Calculated results with some random noise added

germanium, complex of a S_Ge substitution and an O atom at an interstitial site / approximate HSE06 (remark: at or just beyond a band edge in HSE06) / transition level below conduction band (0/-1) 0.18 eV